| crystal | space group | method | estimated band gap [eV] |
|---|---|---|---|
| triclinic SiZr3O8 | P1, no. 1 | ML-DFT-HSE06 | 5.57 |
| orthorhombic PbCaS2 | Cmmm, no. 65 | ML-DFT-HSE06 | 1.87 |
| Ag3ScF7 | Cm | ML-DFT-HSE06 | 0.60 |
| orthorhombic WCs2O4 | Pnma, no. 62 | ML-DD-r²SCANH with spin-orbit coupling | 8.57 |
| InAlF4 | I4/mcm | ML-DFT-HSE06 | 3.78 |
| LiSi8As3 | P21/m | ML-HSEsol | 1.00 |
| Rb2Se3 | Cmc21 | ML-DFT-HSE06 | 1.56 |
| monoclinic PtPdTi2Ge2 | Pm, no. 6 | ML-DFT-HSE06 | 1.27 |
| Rb3La2YTe6 | C2/m | ML-DFT-HSE06 | 2.23 |
| rhombohedral Sn31CoAs31At | R3m, no. 160 | ML-DFT-HSE06 | 0.11 |
| Hf7VO16 | Fm-3m | ML-DFT-HSE06 | 2.98 |
| monoclinic YCsSiS4 | P21/c, no. 14 | ML-GW (G0W0 from r²SCAN) | 4.78 |